A fitted model's guesses for materials that may not exist (not calculations).

At the ML-r²SCAN level, IrPt8 (I4/mmm) shows a predicted band-gap energy of 0.00 eV. According to ML-r²SCAN+rVV10, AuCa3Sb (No. 11) has a predicted band-gap energy of 0.00 eV. At the ML-r²SCAN level, Au4InScHf2 (No. 225) shows a predicted band-gap energy of 0.00 eV. At the ML-r²SCAN+rVV10 level, RbK5P2 (Immm) shows a predicted band-gap energy of 0.28 eV.